# Machine-learning estimates for materials that may not exist (not calculations)

## Y2Co (space group C2/m)
ML-DFT-r2SCAN results
second-order elastic constant C33: 81 GPa

## F5Hf4Pt6Si5Ti2 (space group C2/m)
ML-DFT-r2SCAN results
real permittivity ε′ at 633 nm: 8.1

## bismuth diselenide (space group Pa-3)
ML-r2SCAN+rVV10 and r2SCAN results
averaged LO-phonon energy ELO: 17.0 meV

## Zr(0001) on top of SrHfO3(001) (orthorhombic perovskite type)
ML-r2SCAN+rVV10 results
remark: this method failed a lab check
Young's contact angle: 84 °